These calculated values have been blurred a little, so none is exact.

Based on approximate r2SCAN, the ΔE (substituting for Si in Si atomic layer 3, relative to the main interface site) for Be in place of Ge or Si at the interface of Ge on Si(111) (1.95×10¹⁴ per cm²) is estimated at about 1.0 eV.
We report the approximate HSE06 3D migration barrier for diffusion of interstitial copper in 4H-silicon carbide (singly positive) as 1.86 eV.
Within approximate r2SCAN with hybrid band edges, the valence band discontinuity (barrier for holes) for Ga2Mg2O5/GaN (remark: a learned potential made the glass) comes to about 1.1 eV.
Our approximate HSE06 + SOC estimate of the VBO (In0.9375Ga0.0625As0.5625Sb0.4375 − GaSb) for In0.9375Ga0.0625As0.5625Sb0.4375/GaSb on In0.3125Ga0.6875Sb(001) is about -0.48 eV.
Here the metastable Ec − ε(+3/+2) for a vacancy of O next to a vacancy of O in Si2N2O (Cmc21) is given by approximate HSE06 as 6.6 eV.
For diffusion of interstitial silver in germanium (singly positive), we find the approximate r2SCAN 3D migration barrier to be 0.11 eV.
For a system consisting of the aluminum–vacancy pair (Al_Ge–Va_Ge) in germanium, the approximate HSE06 Eb ((Al_Ge–Va_Ge)^-3 formed from Al_Ge^-1 + Va_Ge^-2, positive means attraction) is about 0.8 eV.
In the case of the nitrogen–strontium complex (N_O–Sr_La) in rhombohedral perovskite LAO, the Eb ((N_O–Sr_La)^+2 formed from N_O^+3 + Sr_La^-1, positive means attraction) from approximate HSE06 is about 0.33 eV.
The approximate HSE06 value of the Eb (neutral pair from neutral constituents, positive means attraction) for P on Si's site next to vanadium (V, which isn't a vacancy) on Si's site in 4H-SiC (P63mc) is about 2.2 eV.
Property: Eb (Fermi energy at the conduction band edge, positive means attraction); system: the tin–tin complex (Sn_In–Sn_In) in bixbyite indium(III) oxide; approximate HSE06 value: -0.77 eV.
Within the approximate r2SCAN+rVV10 approximation, the work of separation W_sep for Mo(110) on N-ended Ta2N(0001) (ε-Fe2N structure) takes the value about 3.98 J m⁻².
With exchange and correlation described by approximate HSE06, the Eb (neutral pair from neutral constituents, positive means attraction) for the aluminum–beryllium complex (Al_C–Be_C) in cubic diamond (carbon) is about 5.09 eV.
The predicted interfacial segregation energy relative to bulk GaAs for interfacial F_i in GaAs/Ge(001) (0.78×10¹⁴ per cm²), using approximate r2SCAN, is -0.1 eV.
Approximate r2SCAN predicts the solute segregation energy at the strongest trapping site for the Mo host with Tl solute at T = 400 K to be about -1.3 eV.
With approximate LDA (VASP, on a learned potential's structure), the grain boundary segregation energy per defect for a Σ = 9 (114) CSL boundary in molybdenum containing O in interstitial void 1, C in interstitial void 2 and C in place of the tightly packed host atom is -1.43 eV.
Evaluating the interfacial segregation energy relative to bulk AlN for Cd in place of Al or Ga at the interface of AlN on GaN(0001) (2.85×10¹⁴ per cm²) with approximate r2SCAN gives about -0.18 eV.
Note on the tin–vacancy pair moving on the aluminum sublattice in aluminum nitride (doubly negative): Em (3D, upper bound) with approximate r2SCAN is 2.84 eV.
